Crystal & Symmetry & System & Method & Remark & Result \\
\hline
Pt5Ir3P3 & #109 & - & ML-r2SCAN meta-GGA & - & plasma frequency ω_p 3.88 eV \\
Sn7Ba16CS32(111) surface & #1 & from the bulk band edges & ML-HSE06 hybrid DFT & - & E_vac − E_VBM 5.31 eV \\
FeTaZrGe2 & #12 & - & ML-r2SCAN meta-GGA & - & plasma frequency ω_p 1.94 eV \\
PaAuCsSe3 & #63 & - & ML-HSE06 hybrid DFT & - & estimated electronic band gap 2.20 eV \\
interface of AlGaAs (Al fraction 0.1875) with GaP, pseudomorphic on GaAs(001) & - & - & ML-HSE06 + SOC & this method failed a lab check & ΔE_v (Al0.1875Ga0.8125As relative to GaP) 0.17 eV \\
YCa3Au & Pm-3m & - & ML-r2SCAN meta-GGA & - & plasma frequency ω_p 2.64 eV \\
C16H11N3O2 & #2 & - & ML-HSE06 hybrid DFT & - & estimated electronic band gap 3.01 eV \\
interface of SrTiO3 with PbTi0.5Ge0.5O3, pseudomorphic on SrTiO3(001) & - & - & an ML model of a dielectric-dependent hybrid + SOC & this method failed a lab check & ΔE_c (PbTi0.5Ge0.5O3 relative to SrTiO3) 0.51 eV \\